Within ML-r²SCAN+rVV10 with HSE06 band edges, LiCl (100) (Fm-3m) covered by HfRu (100) (Pm-3m) (remark: this method failed a lab check) is found to have an n-type Schottky barrier of 2.86 eV.
Within ML-r²SCAN+rVV10 with HSE06 band edges, In₄Se₃ (010) (Pnnm) covered by BaMoO₃ (100) (Pm-3m) (remark: this method failed a lab check) is found to have an n-type Schottky barrier of -0.03 eV.
Bi₄Si₃O₁₂ (100) (I-43d) covered by Au (100) (Fm-3m), coincidence cell 4 was studied in ML-r²SCAN+rVV10 with HSE06 band edges (remark: this method failed a lab check), where its n-type Schottky barrier equals 2.26 eV.
Within ML-r²SCAN+rVV10 with HSE06 band edges, BAs (110) (F-43m) covered by Cu (100) (Fm-3m) (remark: this method failed a lab check) is found to have an n-type Schottky barrier of 1.38 eV.
Within ML-r²SCAN+rVV10 with HSE06 band edges, Si₂CN₄ (100) (Aea2) covered by W (110) (Pm-3n) (remark: this method failed a lab check) is found to have an n-type Schottky barrier of 2.96 eV.
Within ML-r²SCAN+rVV10 with HSE06 band edges, BN (110) (F-43m) covered by ZrGe₂ (010) (Cmcm) (remark: this method failed a lab check) is found to have an n-type Schottky barrier of 2.70 eV.
NiSi₃P₄ (100) (I-42m) covered by Pd (100) (Fm-3m) was studied in ML-r²SCAN+rVV10 with HSE06 band edges (remark: this method failed a lab check), where its n-type Schottky barrier equals 0.58 eV.
CsPbCl₃ (100) (Pm-3m) covered by NbAu₂ (11-20) (P6/mmm) was studied in ML-r²SCAN+rVV10 with HSE06 band edges (remark: this method failed a lab check), where its n-type Schottky barrier equals 1.01 eV.
Within ML-r²SCAN+rVV10 with HSE06 band edges, ZnS (110) (F-43m) covered by IrO₂ (101) (P4₂/mnm) (remark: this method failed a lab check) is found to have an n-type Schottky barrier of 1.86 eV.
Within ML-r²SCAN+rVV10 with HSE06 band edges, AgScSe₂ (10-10) (P-3m1) covered by Co (0001) (P6₃/mmc) (remark: this method failed a lab check) is found to have an n-type Schottky barrier of 0.57 eV.
WO₃ (001) (P4/nmm) covered by V₂C (010) (Pbcn) was studied in ML-r²SCAN+rVV10 with HSE06 band edges (remark: this method failed a lab check), where its n-type Schottky barrier equals -0.91 eV.
Within ML-r²SCAN+rVV10 with HSE06 band edges, Fm-3m Pd(110) on R-3m Ba3As2O8(0001) (remark: this method failed a lab check) is found to have an n-type Schottky barrier of 2.89 eV.
CaMnO₃ (100) (Pnma) covered by Ti₃AlN (110) (Pm-3m) was studied in ML-r²SCAN+rVV10 with HSE06 band edges (remark: this method failed a lab check), where its n-type Schottky barrier equals -0.18 eV.
Within ML-r²SCAN+rVV10 with HSE06 band edges, P63/mmc Ru(10-11) on P-1 CaGe2O5(010) (remark: this method failed a lab check) is found to have an n-type Schottky barrier of 0.81 eV.
Within ML-r²SCAN+rVV10 with HSE06 band edges, ZrO₂ (001) (P4₂/nmc) covered by TaN (11-20) (P-6m2) (remark: this method failed a lab check) is found to have an n-type Schottky barrier of 1.25 eV.
Within ML-r²SCAN+rVV10 with HSE06 band edges, Rb₂HgO₂ (001) (I4/mmm) covered by PtSn (10-11) (P6₃/mmc) (remark: this method failed a lab check) is found to have an n-type Schottky barrier of 1.26 eV.
Within ML-r²SCAN+rVV10 with HSE06 band edges, Pm-3m LaCd(110) on F-43m ZnTe(100) (remark: this method failed a lab check) is found to have an n-type Schottky barrier of 1.01 eV.
Within ML-r²SCAN+rVV10 with HSE06 band edges, K₂HgO₂ (110) (I4/mmm) covered by Ta₂N (11-2-1) (P-31m) (remark: this method failed a lab check) is found to have an n-type Schottky barrier of 0.64 eV.
Within ML-r²SCAN+rVV10 with HSE06 band edges, C (111) (Fd-3m) covered by Fe (110) (Im-3m) (remark: this method failed a lab check) is found to have an n-type Schottky barrier of 4.33 eV.
Within ML-r²SCAN+rVV10 with HSE06 band edges, AlN (11-20) (P6₃mc) covered by Pt₂Si (101) (I4/mmm) (remark: this method failed a lab check) is found to have an n-type Schottky barrier of 3.19 eV.
NaInS₂ (10-14) (R-3m) covered by MnIr (112) (P4/mmm) was studied in ML-r²SCAN+rVV10 with HSE06 band edges (remark: this method failed a lab check), where its n-type Schottky barrier equals 0.48 eV.
Pm-3m FeRh(110) on F-43m InP(110) was studied in ML-r²SCAN+rVV10 with HSE06 band edges (remark: this method failed a lab check), where its n-type Schottky barrier equals 0.13 eV.
CaGeN₂ (001) (I-42d) covered by NiB (111) (Cmcm) was studied in ML-r²SCAN+rVV10 with HSE06 band edges (remark: this method failed a lab check), where its n-type Schottky barrier equals 2.41 eV.
Li₂O (111) (Fm-3m) covered by HfC (100) (Fm-3m) was studied in ML-r²SCAN+rVV10 with HSE06 band edges (remark: this method failed a lab check), where its n-type Schottky barrier equals 4.05 eV.